Estimates for ideal, clean interfaces

Q: What does ML-r2SCAN+rVV10 give for Fm-3m ScS(100) on I4/mcm Ta2B(101)?
A: The work of separation is 2.93 J/m².